crystal & space group & system & theory & remark & result \\
\hline
Ba$_{0.57}$Si$_{0.43}$O$_{0.57}$N$_{0.57}$ glass & - & - & ML-r2SCAN+rVV10 & a learned potential made the glass & ΔE$_f$ -2.13 eV/atom \\
Ti3Al2Ge4 & Imm2 & - & ML-r²SCAN & - & shear modulus μ 84 GPa \\
amorphous Sn38W29Zn22In11 oxide & - & - & ML-r²SCAN & a learned potential made the glass & static dielectric constant 14.0 \\
tetragonal RhGe$_2$ & I4/mmm & diffusion of interstitial Ge, path: the easiest & ML-r2SCAN on a learned potential's paths & - & diffusion energy barrier 0.18 eV \\
Fm-3m HfN(100) on C2221 Y3TaO7(010), fit 2 & - & - & ML-r2SCAN+rVV10 & this method failed a lab check & interface separation energy 1.35 J m⁻² \\
Ga$_2$O$_3$–SiO$_2$–In$_2$O$_3$–ZnO glass (38.3 mol% Ga$_2$O$_3$, 25.6 mol% SiO$_2$, 12 mol% In$_2$O$_3$, 24.1 mol% ZnO) & - & - & ML-r2SCAN+rVV10 & a learned potential made the glass & elastic modulus 99 GPa \\
Si$_{0.75}$Al$_{0.2}$Sr$_{0.05}$O$_{1.54}$N$_{0.21}$ glass & - & - & an ML model of a learned potential & - & mass density ρ$_m$ 2.54 g/cm3 \\
tetragonal SnGaPt$_6$ & P4/mmm & - & ML-r²SCAN & - & plasma frequency 2.71 eV \\